Calculated results with some random noise added

Calculations on a complex of a Sc atom occupying a Si site and a F_i interstitial in 4H-SiC with approximate HSE06 yield an energy gain upon Sc_Si(-1) + F_i(-1) → Sc_Si–F_i(-2) of 0.27 eV.
Calculations on interstitial Ti with charge +2 in InP [F-43m] (zinc-blende, unpaired electrons: 2) with approximate HSE06 yield a migration barrier (in all three dimensions) of 1.03 eV.
Calculations on C at an O site next to N in place of one O atom in HfZrO4 [Pc] (an ordered alloy) with approximate HSE06 (remark: a level of C_O–N_O may be missing) yield a reaction energy gain for C_O(+2) + N_O(-1) → C_O–N_O(+1) of 2.68 eV.
With approximate HSE06, we obtain for the H_i-H_i pair in wurtzite AlN a binding energy for H_i(+1) + H_i(+1) → H_i–H_i(+2) of -0.19 eV.
With approximate HSE06, we obtain for the Al_Zr substitutional defect as a nearest neighbour of the La_Zr substitutional defect in monoclinic ZrO2 [P21/c] a binding energy (positive if they attract) (Al_Zr(-1) + La_Zr(-1) → Al_Zr–La_Zr(-2)) of 0.41 eV.
With approximate HSE06, we obtain for substitutional B on the Mg site next to the N_O substitutional defect in rock-salt MgO a ε(0/-2) referenced to the valence band edge of 6.25 eV.
Calculations on Mo in interstitial configuration in the +2 charge state in GeO2 (rutile, unpaired electrons: 2) with approximate r2SCAN yield a rate-limiting migration barrier (along [0 0 1]) of 2.24 eV.
With approximate HSE06, we obtain for an Al_Zn substitution next to the selenium vacancy in zinc-blende ZnSe (remark: the host may rearrange around Al_Zn–v_Se(-1)) a fixed-charge binding energy (q = -1) of 1.06 eV.